Estimates from a network trained on simulations for real and hypothetical materials (not simulated directly).

* Mg3Zn17Ag3Au13 (space group P3m1): ML-r²SCAN K_0 108 GPa
* Co2Si9Ge (space group P-4m2): ML-r²SCAN K_0 124 GPa